Surrogate-model predictions

Within surrogate r²SCAN+rVV10, Bi4Te3(10-14) with a TaO2(100) overlayer (remark: this method failed a lab check: work of separation) is found to have a work of separation (WoS) of 0.63 J/m^2.
Within surrogate r²SCAN+rVV10, P4/nmm CuMnAs(001) on F-43m BN(100) (remark: this method failed a lab check: work of separation) is found to have a work of separation (WoS) of 2.78 J/m^2.
Al(100) with a SrTl(111) overlayer was studied in surrogate r²SCAN+rVV10, where its work of separation (WoS) equals 1.52 J/m^2.
Within surrogate r²SCAN+rVV10, InAs(110) with a MoSi2(101) overlayer (remark: this method failed a lab check: work of separation) is found to have a work of separation (WoS) of 1.58 J/m^2.
Within surrogate r²SCAN+rVV10, Fm-3m Au(111) on R-3m Sr3V2O8(0001) (remark: this method failed a lab check: work of separation) is found to have a work of separation (WoS) of 0.57 J/m^2.
Within surrogate r²SCAN+rVV10, Pm-3m YAg(111) on Fm-3m CoSi2(111) is found to have a work of separation (WoS) of 2.79 J/m^2.
Within surrogate r²SCAN+rVV10, Zn2V2O7(111) with a WSi2(101) overlayer (remark: this method failed a lab check: work of separation) is found to have a work of separation (WoS) of 1.84 J/m^2.
F-43m DyNiSb(100) on R-3m NaRhO2(10-14) was studied in surrogate r²SCAN+rVV10, where its work of separation (WoS) equals 2.24 J/m^2.
Fm-3m LaS(100) on Pm-3m YZn(110) was studied in surrogate r²SCAN+rVV10, where its work of separation (WoS) equals 1.25 J/m^2.
Within surrogate r²SCAN+rVV10, Co2MnGe(100) with a TiIr3(100) overlayer is found to have a work of separation (WoS) of 6.22 J/m^2.
Within surrogate r²SCAN+rVV10, P63/mmc ZrNi3(10-10) on Fm-3m CsF(100) (remark: this method failed a lab check: work of separation) is found to have a work of separation (WoS) of 1.18 J/m^2.
Within surrogate r²SCAN+rVV10, Nb3B4(001) with a PtTe(0001) overlayer is found to have a work of separation (WoS) of 2.32 J/m^2.
Within surrogate r²SCAN+rVV10, Pd3Te2(010) with a PdCu3(100) overlayer is found to have a work of separation (WoS) of 2.53 J/m^2.
BaTe(100) with a LaTe(100) overlayer was studied in surrogate r²SCAN+rVV10 (remark: this method failed a lab check: work of separation), where its work of separation (WoS) equals 0.45 J/m^2.
Within surrogate r²SCAN+rVV10, Zr5Ge3(10-10) with a Na(100) overlayer is found to have a work of separation (WoS) of 1.12 J/m^2.
I4/m Ti5Te4(110) on Ibam Ba2ZnBi2(010) was studied in surrogate r²SCAN+rVV10 (remark: this method failed a lab check: work of separation), where its work of separation (WoS) equals 0.57 J/m^2.
Within surrogate r²SCAN+rVV10, P63/mmc WB2(10-12) on P63/m Si3N4(10-10) (remark: this method failed a lab check: work of separation) is found to have a work of separation (WoS) of 3.1 J/m^2.
P63/mmc WSe2(0001) on P-3m1 TiS2(0001) was studied in surrogate r²SCAN+rVV10, where its work of separation (WoS) equals 0.39 J/m^2.
TaN(10-11) (P-62m) with a Sr3SnO(110) overlayer was studied in surrogate r²SCAN+rVV10, where its work of separation (WoS) equals 1.18 J/m^2.
VN(100) with a ZrTe2(0001) overlayer was studied in surrogate r²SCAN+rVV10, where its work of separation (WoS) equals 0.73 J/m^2.
WSi2(101) with a LaZn5(10-10) overlayer was studied in surrogate r²SCAN+rVV10, where its work of separation (WoS) equals 3.14 J/m^2.
Within surrogate r²SCAN+rVV10, ZrOS(110) with a Nb3Se4(10-10) overlayer (remark: this method failed a lab check: work of separation) is found to have a work of separation (WoS) of 1.09 J/m^2.
Within surrogate r²SCAN+rVV10, NdB3O6(10-1) with a PdSe2(001) overlayer is found to have a work of separation (WoS) of 0.35 J/m^2.
Within surrogate r²SCAN+rVV10, ZnPtF6(12-32) with a TiO2(100) (P4_2/mnm) overlayer is found to have a work of separation (WoS) of 0.64 J/m^2.
Within surrogate r²SCAN+rVV10, HfN(100) with a SrGa4(101) overlayer is found to have a work of separation (WoS) of 1.69 J/m^2.
Within surrogate r²SCAN+rVV10, KNO3(11-20) with a HfTe2(0001) overlayer (remark: this method failed a lab check: work of separation) is found to have a work of separation (WoS) of 0.21 J/m^2.
Within surrogate r²SCAN+rVV10, Mo(110) in contact with GaN(10−10) (remark: this method failed its lab check) is found to have an interfacial cleavage energy of 3.06 J/m^2.
Within surrogate r²SCAN+rVV10, MgO(100) with a Cu3Al(021) overlayer (remark: this method failed a lab check: work of separation) is found to have a work of separation (WoS) of 0.83 J/m^2.
Within surrogate r²SCAN+rVV10, Im-3m Li(100) on P63/mmc Re(10-10) is found to have a work of separation (WoS) of 2.71 J/m^2.
Pt3Sn(111) in contact with MoB2(10−14) was studied in surrogate r²SCAN+rVV10 (remark: this method has passed no lab check, and failed one on pairs that react), where its interfacial cleavage energy equals 3.45 J/m^2.
Within surrogate r²SCAN+rVV10, YMg(110) with a Tm(0001) overlayer is found to have a work of separation (WoS) of 2.16 J/m^2.
NbTe4(100) with a Be(0001) overlayer was studied in surrogate r²SCAN+rVV10, where its work of separation (WoS) equals 0.55 J/m^2.